- ZnTe0.3125Se0.6875/GaAs, pseudomorphic on GaAs(001): ML-HSE06 with spin–orbit coupling (remark: this method failed a lab check) conduction band offset E_c(GaAs) − E_c(ZnSe0.6875Te0.3125) -0.21 eV
- AlSb0.6875As0.3125/In0.5625Al0.1875Ga0.25As, pseudomorphic on ZnTe(001): ML-HSE06 with spin–orbit coupling (remark: this method failed a lab check) conduction band offset E_c(In0.5625Al0.1875Ga0.25As) − E_c(AlAs0.3125Sb0.6875) -0.92 eV
- GaP0.625As0.375/Ga0.1875Al0.8125P, pseudomorphic on AlAs0.8125P0.1875(001): ML-HSE06 with spin–orbit coupling (remark: this method failed a lab check) conduction band offset E_c(Al0.8125Ga0.1875P) − E_c(GaAs0.375P0.625) -0.47 eV
- Si0.03125Ge0.96875/Zn0.6875Cd0.3125S0.8125Se0.1875 on AlAs(001): ML-HSE06 with spin–orbit coupling (remark: this method failed a lab check) conduction band offset E_c(Zn0.6875Cd0.3125S0.8125Se0.1875) − E_c(Si0.03125Ge0.96875) -0.11 eV
- Cd0.5625Zn0.4375Se/InP0.75As0.25, pseudomorphic on In0.875Al0.125As(001): ML-HSE06 with spin–orbit coupling (remark: this method failed a lab check) conduction band offset E_c(InAs0.25P0.75) − E_c(Zn0.4375Cd0.5625Se) -0.11 eV
- In0.25Ga0.75As0.3125Sb0.6875/InP0.25As0.75, pseudomorphic on GaSb(001): ML-HSE06 with spin–orbit coupling (remark: this method failed a lab check) conduction band offset E_c(InAs0.75P0.25) − E_c(In0.25Ga0.75As0.3125Sb0.6875) -0.37 eV
- AlP0.125As0.875/ZnTe0.75S0.25, pseudomorphic on ZnTe(001): ML-HSE06 with spin–orbit coupling (remark: this method failed a lab check) conduction band offset E_c(ZnS0.25Te0.75) − E_c(AlAs0.875P0.125) 0.33 eV
- Ge0.4375Si0.5625/Ge0.21875Si0.78125, pseudomorphic on ZnSe(001): ML-HSE06 with spin–orbit coupling (remark: this method failed a lab check) conduction band offset E_c(Si0.78125Ge0.21875) − E_c(Si0.5625Ge0.4375) -0.18 eV
- ZnTe/Ge0.84375Si0.15625, pseudomorphic on Hg0.25Mg0.75S(110): ML-HSE06 with spin–orbit coupling (remark: this method failed a lab check) conduction band offset E_c(Si0.15625Ge0.84375) − E_c(ZnTe) -0.70 eV
- CdSe/GaSb0.8125As0.1875, pseudomorphic on InAs(001): ML-HSE06 with spin–orbit coupling (remark: this method failed a lab check) conduction band offset E_c(GaAs0.1875Sb0.8125) − E_c(CdSe) 0.45 eV
- AlAs/AlP0.4375As0.5625, pseudomorphic on InP(001): ML-HSE06 with spin–orbit coupling (remark: this method failed a lab check) conduction band offset E_c(AlAs0.5625P0.4375) − E_c(AlAs) -0.20 eV
- In0.625Ga0.375As0.4375P0.5625/InP, pseudomorphic on InP(001): ML-HSE06 with spin–orbit coupling (remark: this method failed a lab check) conduction band offset E_c(InP) − E_c(In0.625Ga0.375As0.4375P0.5625) 0.11 eV
- InAs/In0.25Al0.25Ga0.5As0.5Sb0.5 on GaSb(001): ML-HSE06 with spin–orbit coupling (remark: this method failed a lab check) conduction band offset E_c(In0.25Al0.25Ga0.5As0.5Sb0.5) − E_c(InAs) 0.66 eV
- Al0.125Ga0.875As0.8125P0.1875/Ga0.5625In0.4375As, pseudomorphic on GaAs(001): ML-HSE06 with spin–orbit coupling (remark: this method failed a lab check) conduction band offset E_c(In0.4375Ga0.5625As) − E_c(Al0.125Ga0.875As0.8125P0.1875) -0.52 eV
- CdSe/Hg0.0625Cd0.9375Se on InP(110): ML-HSE06 with spin–orbit coupling (remark: this method failed a lab check) conduction band offset E_c(Hg0.0625Cd0.9375Se) − E_c(CdSe) -0.07 eV
- In0.0625Al0.8125Ga0.125N/Al0.875In0.125N, pseudomorphic on Al0.375Ga0.625N(0001): ML-HSE06 with spin–orbit coupling (remark: this method failed a lab check) conduction band offset E_c(In0.125Al0.875N) − E_c(In0.0625Al0.8125Ga0.125N) -0.18 eV